compound  symmetry  system  method  remark  result
melt-quenched amorphous Ti-Bi-La-O (cation ratio Ti:Bi:La = 59:33:8)  -  -  ML-r2SCAN with HSE06's shift  a learned potential made the glass; this method failed a lab check  predicted Tauc gap energy ET 3.70 eV
Pt5Ga3 contact on ZnSe(001)  -  -  ML-r2SCAN with HSE06 band edges  this method failed a lab check  electron injection barrier 1.13 eV
HfZrMnSiNi4  I4/mmm  (112) facet  ML-r²SCAN  -  surface formation energy 1.86 J m⁻²
amorphous molybdenum-nickel-titanium-cobalt (58 at.% Mo, 16 at.% Ni, 14 at.% Ti and 12 at.% Co)  -  -  ML-r²SCAN  a learned potential made the glass; the modulus is about 15% above a fully relaxed glass's  Young's modulus of elasticity 148 GPa
Lu4CoN3 (lutetium cobalt nitride)  P1  -  ML-r2SCAN+rVV10  -  B0 144 GPa
Sr2ZnO3 (strontium zinc oxide)  Pnma  Li-on-Zn substitution, at the defect's most favorable μ limit  ML-r2SCAN with HSE06 band edges  further charges may be stable  defect formation energy at mid-gap -0.32 eV
SrHfMnB6  Pbam  -  ML-HSE  -  predicted bandgap energy 0.00 eV
SrSc2TiS6  P-31m  -  ML-r²SCAN  -  modulus of rigidity (G) 26.4 GPa